ML estimates for materials that may not exist (not first-principles results):

When the (112) surface of tetragonal Ga₄ZnBeIr₆ (space group P4mm) is calculated with ML-r2SCAN, the surface energy per unit area is 1.88 J/m^2.

When amorphous Y72Hf28 oxide is calculated with ML-r²SCAN+rVV10 (remark: a learned potential made the glass), the Young's modulus of elasticity is 121 GPa.

When hexagonal Nb₃S₄ (space group P6₃/m) is calculated with ML-r2SCAN, the elastic shear modulus is 54 GPa.

When HfB₂(0001) deposited on Bi₁₂GeO₂₀(100) is calculated with ML-r²SCAN+rVV10 (remark: this method failed a lab check), the work of interfacial separation is 4.02 J/m^2.